Ca4Au5Zn3 (space group #6) / ML-r²SCAN / intraband plasma frequency 4.31 eV
melt-quenched amorphous 50.5SiO2·24.7BaO·17.2TiO2·7.5La2O3 / ML-r2SCAN+rVV10 (remark: a learned potential made the glass) / ρ 4.06 g cm⁻³
ζ-Fe2N-structured W2C (111)–Zn (0001) interface / ML-r2SCAN+rVV10 (remark: this method failed a lab check) / separation work 2.61 J/m2
Sr4OI6 (space group #186) / ML-r2SCAN+rVV10 (remark: without LO-TO splitting) / top zone-centre optical mode 334 cm-1
Y4ScIn3 (space group #166) / ML-r²SCAN / elastic shear modulus 29.6 GPa
1L-MoTe2–a-B0.8Hf0.2O1.37N0.15 interface / ML-r2SCAN with hybrid band edges (remark: a learned potential made the glass; this method failed a lab check) / electron tunneling barrier 2.33 eV
Ti5Si3/α-Ga2O3 (0001) / ML-r²SCAN / interfacial energy -2.90 J/m2
KBa2SbS5 (space group #140), K-site vacancy / ML-HSE (remark: further charges may be stable) / (-/0) level relative to the valence band maximum 0.36 eV
Pd2AuNb (110) (space group #225) / ML-RPBE / γ_surf 1.20 J/m2
Rb2GaAlSn4 (space group P21), Sn on Ga's site, in the growth that favours it most / ML-r2SCAN with HSE06 band edges (remark: further charges may be stable) / formation energy with the Fermi level at midgap 0.31 eV
tetragonal TiSb2 (112)/trigonal CaZn2As2 (10-11) junction, lattice match 3 / ML-r2SCAN+rVV10 (remark: this method failed a lab check) / ideal work of separation (W_sep) 0.67 J/m2
Cd4W3Se9S (space group #85) / ML-r²SCAN / CBM effective mass 1.32 mₑ
GaP–a-Ti0.9Sc0.1O1.19N0.51 interface / ML-r2SCAN with hybrid band edges (remark: a learned potential made the glass; this method failed a lab check) / electron tunneling barrier -0.21 eV
FeZr(PO4)3 (space group #33), Ag in an interstitial position, growth conditions giving the lowest defect formation energy / ML-r2SCAN with HSE06 band edges (remark: further charges may be stable) / formation energy with the Fermi level at midgap 0.69 eV
ZnBeTe2 (space group Pna21) / ML-r²SCAN / effective mass (holes) 0.54 mₑ
Zn0.8125Mg0.1875O/Al0.9375In0.0625N, strained to GaN (10−10) / ML-HSE06 + spin-orbit coupling (remark: this method failed a lab check) / conduction-band edge of the second layer above that of the first layer 0.98 eV
Fe(110) on BaSO4(100) (baryte structure) / ML-r2SCAN+rVV10 with HSE06 band edges / n-type Schottky barrier height 3.02 eV
BaYAu2Zn2 (10-10) (space group #164) / ML-r²SCAN / γ_surf 1.03 J/m2
lutetium(III) phosphate (space group #174) / ML-r²SCAN / effective mass (holes) 3.5 mₑ
BaCr2SnS5 (space group #14) / ML-r²SCAN / average linear thermal expansivity at room temperature 16.1 ×10⁻⁶ K⁻¹
Nb8Bi (21-31) (space group #148) / ML-r²SCAN / γ_surf 2.01 J/m2
InP–a-Sm2O3 interface / ML-r2SCAN with hybrid band edges (remark: a learned potential made the glass; this method failed a lab check; 4f levels left out) / electron tunneling barrier 2.11 eV
Ba7La3Re7Sn2B14Rh7 (space group #123) / ML-r²SCAN / formation enthalpy -0.52 eV/atom
melt-quenched amorphous Si0.7Ta0.3O1.617N0.355 / ML-HSE (remark: a learned potential made the glass) / estimated electronic gap counting tail states 3.63 eV